Task: estimate the ML-r2SCAN result for BaLaMg₂ (space group P4/mmm).
Answer: bulk modulus B_0 23.0 GPa

Task: estimate the ML-HSE06 result for DyMoReO₈ (space group Cmmm) (remark: 4f levels left out).
Answer: predicted band-gap energy 3.70 eV

Q: What does ML-r2SCAN give for crystalline Y₃TlN₄/a-SiO₂ (remark: a learned potential made the glass)?
A: The unrelaxed work of adhesion is 1.41 J m⁻².

Task: estimate the ML-r2SCAN result for Sr₂Ag₄Ga₃ (space group Fmmm).
Answer: predicted band-gap energy 0.00 eV

Q: What does ML-r2SCAN+rVV10 give for SnO₃ (space group Cmcm)?
A: The predicted band-gap energy is 1.33 eV.

Task: estimate the ML-r2SCAN result for NiCd₇Cl₁₂ (space group R3̄).
Answer: electron band mass 1.10 m₀

Task: estimate the ML-r2SCAN result for V3Ge on GaP(110).
Answer: specific interfacial energy 0.58 J m⁻²

Task: estimate the ML-r2SCAN+rVV10 result for BaAsSe₂F (space group P4/nmm).
Answer: hole effective mass 0.199 m₀